Values estimated by a neural network for possibly hypothetical materials (not calculations):

Formula & Space group & Method & Onset of direct absorption at 1 per μm [eV] \\
\hline
HfMoO4 & I41md & ML-r2SCAN+U shifted to the HSE06 gap & 1.4 \\
monoclinic Cs$_2$HfNp$_2$S$_6$ & C2/m & ML-r2SCAN+rVV10 shifted to the HSE06 gap & 1.4 \\
NbGaCoO5 & C2/c & ML-r2SCAN shifted to the HSE06 gap & 3.6 \\
triclinic Ca$_4$V$_5$As$_3$O$_{17}$ & P-1 & ML-r2SCAN+U shifted to the HSE06 gap & 2.4 \\
monoclinic MgNBr$_2$ & C2/m & ML-r2SCAN+U+rVV10 shifted to the HSE06 gap & 5.9 \\
orthorhombic LiBiSBr$_2$ & Cmcm & ML-r2SCAN shifted to the HSE06 gap with spin–orbit coupling & 2.1 \\
orthorhombic CsScCdTe$_3$ & Cmcm & ML-r2SCAN+rVV10 shifted to the HSE06 gap & 2.0 \\
CuBiHgF6 & P-6 & ML-r2SCAN shifted to the HSE06 gap & 1.9 \\
rhombohedral NaSmSe$_2$ & R-3m & ML-r2SCAN+rVV10 shifted to the HSE06 gap & 3.4 \\
monoclinic C$_8$H$_{16}$Br$_2$S$_2$Se & C2/c & ML-r2SCAN+rVV10 shifted to the HSE06 gap & 3.2 \\
rhombohedral Cs$_3$Ag$_3$As$_2$ & R-3m & ML-r2SCAN+rVV10 shifted to the HSE06 gap & 2.1 \\
rhombohedral As$_6$SnSe$_{10}$ & R-3m & ML-r2SCAN+rVV10 shifted to the HSE06 gap & 0.9 \\
Ag2MnGaO6 & P1 & ML-r2SCAN+U shifted to the HSE06 gap & 1.2 \\
cubic Na$_2$MnF$_6$ & Fm-3m & ML-r2SCAN+U shifted to the HSE06 gap & 5.8 \\
tetragonal Li$_2$NdScF$_8$ & I-4 & ML-r2SCAN shifted to the HSE06 gap & 9.0 \\
Ba3RaBi2O9 & Amm2 & ML-r2SCAN shifted to the HSE06 gap & 2.6 \\
Ge5(BF4)F9 & P21/c & ML-r2SCAN+rVV10 shifted to the HSE06 gap & 5.9 \\
orthorhombic BaAg$_2$HfO$_4$ & I222 & ML-r2SCAN+rVV10 shifted to the HSE06 gap & 3.4 \\
MnAs2O4 & P21/c & ML-r2SCAN+U shifted to the HSE06 gap & 4.4 \\
C14H16BiN8O10 & P-1 & ML-r2SCAN+rVV10 shifted to the HSE06 gap & 3.8 \\
monoclinic C$_{12}$H$_8$CoN$_4$O$_2$ & P2$_1$/c & ML-r2SCAN+rVV10 shifted to the HSE06 gap & 3.1 \\
K2LiInBi2 & Ibam & ML-r2SCAN+rVV10 shifted to the HSE06 gap & 0.8 \\
rhombohedral KCsB$_2$Br$_8$ & R-3 & ML-r2SCAN+rVV10 shifted to the HSE06 gap & 6.1 \\
monoclinic CsKBeCl$_6$ & C2 & ML-r2SCAN shifted to the HSE06 gap & 4.6 \\